Estimates from a network trained on simulations for real and hypothetical materials:

Within ML-r2SCAN meta-GGA, Mn3Co on amorphous HfO2 (remark: a learned potential made the glass) is found to have an ideal work of separation with unrelaxed surfaces of 2.70 J m⁻². Within ML-r2SCAN meta-GGA, a crystalline V3Al gate electrode on amorphous HfO2 (remark: a learned potential made the glass) is found to have an ideal work of separation with unrelaxed surfaces of 3.26 J m⁻². Within ML-r2SCAN meta-GGA, a ReY gate electrode on amorphous SiO2 (remark: a learned potential made the glass) is found to have an ideal work of separation with unrelaxed surfaces of 2.55 J m⁻². Within ML-r2SCAN meta-GGA, a Nb3Ta gate electrode on amorphous ZrO2, with 7 interfacial O atoms per nm² (remark: a learned potential made the glass) is found to have an ideal work of separation with unrelaxed surfaces of 3.07 J m⁻². a CrSr gate electrode on amorphous ZrO2 was studied in ML-r2SCAN meta-GGA (remark: a learned potential made the glass), where its ideal work of separation with unrelaxed surfaces equals 2.98 J m⁻². Within ML-r2SCAN meta-GGA, a Hf3Al gate electrode on amorphous Al2O3, with 7 interfacial O atoms per nm² (remark: a learned potential made the glass) is found to have an ideal work of separation with unrelaxed surfaces of 2.52 J m⁻². a CoOs gate electrode on amorphous SiO2 was studied in ML-r2SCAN meta-GGA (remark: a learned potential made the glass), where its ideal work of separation with unrelaxed surfaces equals 0.87 J m⁻². a PdV gate electrode on amorphous Al2O3 was studied in ML-r2SCAN meta-GGA (remark: a learned potential made the glass), where its ideal work of separation with unrelaxed surfaces equals 1.51 J m⁻². a crystalline NbN gate electrode on amorphous HfSiO4 was studied in ML-r2SCAN meta-GGA (remark: a learned potential made the glass), where its ideal work of separation with unrelaxed surfaces equals 1.34 J m⁻². Within ML-r2SCAN meta-GGA, AlTa on amorphous ZrO2 with 4.5 O/nm² between them (remark: a learned potential made the glass) is found to have an ideal work of separation with unrelaxed surfaces of 3.19 J m⁻². Within ML-r2SCAN meta-GGA, a crystalline Nb3Ti gate electrode on amorphous HfO2 (remark: a learned potential made the glass) is found to have an ideal work of separation with unrelaxed surfaces of 3.32 J m⁻². a largely disordered Al3Ir gate electrode on amorphous Al2O3 was studied in ML-r2SCAN meta-GGA (remark: a learned potential made the glass), where its ideal work of separation with unrelaxed surfaces equals 2.31 J m⁻². Within ML-r2SCAN meta-GGA, a BiRu gate electrode on amorphous HfO2, with 4.5 interfacial O atoms per nm² (remark: a learned potential made the glass) is found to have an ideal work of separation with unrelaxed surfaces of 1.71 J m⁻². Within ML-r2SCAN meta-GGA, largely disordered CuSr on amorphous HfSiO4 (remark: a learned potential made the glass) is found to have an ideal work of separation with unrelaxed surfaces of 2.53 J m⁻². Within ML-r2SCAN meta-GGA, a crystalline NbW gate electrode on amorphous ZrO2 (remark: a learned potential made the glass) is found to have an ideal work of separation with unrelaxed surfaces of 3.30 J m⁻². Within ML-r2SCAN meta-GGA, crystalline LaCr on amorphous HfSiO4 with 4.5 O/nm² between them (remark: a learned potential made the glass) is found to have an ideal work of separation with unrelaxed surfaces of 2.46 J m⁻².